## Y2Ni3Sb2SeO2 (C2/c)
ML-HSE06 results
predicted energy gap: 0.0 eV

## NiPdWO6 (P312)
ML-DD-RSH-CAM with spin-orbit coupling results
predicted energy gap: 3.0 eV

## K3InGe3O8(OH)2 (Pnma)
ML-HSE06 results
predicted energy gap: 4.9 eV

## Ba4Ca3MnO8 (R-3m)
ML-HSE06 results
predicted energy gap: 3.2 eV

## Li2SrHf4O12 (C2/m)
ML-HSE06 results
predicted energy gap: 5.0 eV

## Sr3Ti2Nb2O12 (R3m)
ML-HSE06 results
predicted energy gap: 3.5 eV

## SrGe6S8 (R-3)
ML-HSE06 results
predicted energy gap: 1.9 eV

## Y2ZrS5 (Pnma)
ML-HSE06 results
predicted energy gap: 2.0 eV